Rough figures, taken from calculations and perturbed at random

monoclinic HfO2 in P21/c, Al_Hf-In_Hf complex by approximate HSE06 (remark: the host may rearrange around Al_Hf–In_Hf(+1); a lower state of Al_Hf–In_Hf(+1) may be missing; the host may rearrange around Al_Hf–In_Hf(0)) -> energy of the +1/0 transition below the conduction band bottom 5.5 eV
α-quartz SiO2, substitutional N on the O site directly beside the F_O substitutional defect by approximate HSE06 -> binding energy (positive if they attract) (F_O(-1) + N_O(-1) → F_O–N_O(-2)) -0.72 eV
wurtzite GaN, first-neighbour pair formed by interstitial N and the Al-on-Ga substitution by approximate HSE06 -> complex binding energy for total charge +2 0.09 eV
bulk hexagonal BN, C_B-N_B pair by approximate HSE06 (remark: some electrons of C_B–N_B(-2) may be the host's own) -> location of ε(-1/-2) above the valence band edge 4.81 eV